Estimated by a model fitted to DFT

1. ZnO, Sr atom at an interstitial site [+2], wurtzite: ML-predicted r2SCAN migration barrier 0.66 eV
2. GaSb [F-43m], Ta migration by the interstitial mechanism, zinc-blende, charge +1: ML-estimated r2SCAN migration barrier 1.38 eV
3. SiC [P63mc], As migration by the interstitial mechanism, 4H, charge +3: surrogate r2SCAN kinetic barrier to long-range diffusion 2.55 eV
4. ZnSe [F-43m], Pd in interstitial configuration in charge state +1, zinc-blende: ML-estimated r2SCAN migration barrier 0.26 eV
5. TiO2 [I41/amd], Zn hopping via vacancies, anatase, on Ti's site, paired with a vacancy of Ti, charge -4: estimated HSE06 energy barrier for diffusion (excluding formation) 2.43 eV
6. zinc-blende AlAs, N_As–V_As complex with charge +1: estimated r2SCAN rate-limiting migration barrier 2.59 eV
7. In2O3 [Ia-3], -2 state of In-site Ni with an adjacent In vacancy, bixbyite: ML-estimated r2SCAN energy barrier for diffusion (excluding formation) 2.17 eV
8. AlN [P63mc], vanadium migration by the interstitial mechanism, wurtzite, charge +1: ML-predicted r²SCAN migration barrier 2.41 eV
9. Sc2O3 [Ia-3], interstitial manganese diffusion, bixbyite, charge +2: ML-HSE06 migration barrier 0.99 eV
10. C [Fd-3m], interstitial Cr, q = +2, diamond-cubic: ML-estimated HSE06 long-range migration barrier 1.78 eV
11. tetragonal ZrO2, S_O–V_O pair carrying total charge 0: surrogate HSE06 diffusion barrier 2.47 eV
12. GeO2, S(O) diffusing via V(O), q = +2, rutile: estimated r2SCAN energy barrier for diffusion (excluding formation) 2.53 eV
13. Al2O3 [C2/m], Co atom at an interstitial site with charge +1, θ-phase: ML-predicted r2SCAN migration barrier 0.27 eV
14. Ge [Fd-3m], Ti_Ge with a neighbouring V_Ge [+1], diamond-cubic: surrogate r2SCAN energy barrier for diffusion (excluding formation) 1.34 eV
15. SiO2 [P3221], Re interstitial in the +1 charge state, α-quartz: surrogate HSE06 migration barrier 1.28 eV
16. rhombohedral YOF, B_Y-V_Y pair in charge state -3: ML-estimated r2SCAN energy barrier for diffusion (excluding formation) 2.62 eV
17. InGaAs2 [P-4m2], Mn interstitial in the +1 charge state, ordered zinc-blende: estimated r2SCAN migration barrier 0.44 eV
18. BAs [F-43m], Ru migration by the interstitial mechanism, zinc-blende, charge +1: ML-predicted r2SCAN migration barrier 2.11 eV
19. SnO2 [P42/mnm], O-site C with an adjacent O vacancy carrying total charge +2, rutile: ML-estimated r2SCAN activation energy for migration 2 eV
20. bixbyite Y2O3, mobile interstitial Sc in charge state +3: estimated r2SCAN rate-limiting migration barrier 1.73 eV
21. fcc Al, vacancy-mediated Cu_Al (V_Al partner): ML-estimated r2SCAN migration energy 0.77 eV
22. zinc-blende CdTe, W(i)^+3: estimated HSE06 energy barrier for diffusion (excluding formation) 1.29 eV
23. Si, Be on Si moving with a neighbouring V_Si [+2], diamond-cubic: ML-predicted r2SCAN migration energy 1.47 eV
24. wurtzite GaN, Zn_i with charge 0: ML-r2SCAN rate-limiting migration barrier 0.72 eV